# Surrogate-model predictions for real and hypothetical materials (not first-principles results)

* Fm-3m NdN(100) on R-3m GeSb2Te4(0001): ML-r2SCAN+rVV10 with HSE06 band edges (remark: 4f levels left out) valence-band offset (NdN minus GeSb2Te4) 0.09 eV